Properties predicted by machine learning (not calculations)

BeHfN2 (P3m1, No. 156)
functional: ML-DFT (r2SCAN)
optical dielectric constant calculated with r2SCAN: 6.93

Ba4MnO8Ti (Cmmm, No. 65)
functional: ML-hybrid DFT (HSE06)
electronic contribution to the dielectric constant: 4.75